Within ML-r2SCAN, Sc4Pt2In5 [P2/m] is found to have an estimated band gap of 0.00 eV.
BaIn2Ge2 [Cmcm, #63] was studied in ML-r2SCAN, where its estimated band gap equals 0.00 eV.
Within ML-r2SCAN, Ti2Ni2Ru2ZnAl [P-4m2, #115] is found to have an estimated band gap of 0.00 eV.
Within ML-r2SCAN, PdCd2Al2 [P4/nmm] is found to have an estimated band gap of 0.00 eV.